A fitted model's guesses for known or invented materials (not first-principles results)

With ML-r2SCAN+rVV10, we obtain for Ta(110) on NaTaO3(010) (orthorhombic perovskite structure) (remark: this method failed a lab check) a separation work of 1.1 J/m^2.
With ML-r2SCAN+rVV10, we obtain for the Os(0001)–InTaO₄(010) (wolframite structure) interface (remark: this method failed a lab check) a separation work of 1.8 J/m^2.
Calculations on the CoAl(110)–Ca-terminated CaSnO₃(010) (orthorhombic perovskite structure) interface with ML-r2SCAN+rVV10 (remark: this method failed a lab check) yield a separation work of 1.1 J/m^2.
Calculations on the Al(111)–Y₂Si₂O₇(110) (thortveitite structure) interface with ML-r2SCAN+rVV10 (remark: this method failed a lab check) yield a separation work of 0.8 J/m^2.